Task: estimate the ML-DFT-r2SCAN result for LaCuZn2 (C2/c).
Answer: Fermi-surface rms average of vF 3.90 ×10⁵ m/s

Q: What does ML-r2SCAN+rVV10 give for AgRb3O2 (R-3c)?
A: The effective mass of conduction electrons within the a–b plane is 0.69 m_0.

Task: estimate the ML-DFT-r2SCAN result for Au3TiCa (Cmcm).
Answer: average interband dielectric loss factor ε″ over the 800–2500 nm band 33.9

Q: What does ML-r2SCAN+rVV10 with HSE06 band edges give for cubic BaSe(100) deposited on rhombohedral Ca2AsI(0001)?
A: The conduction band offset of BaSe with respect to Ca2AsI is 0.81 eV.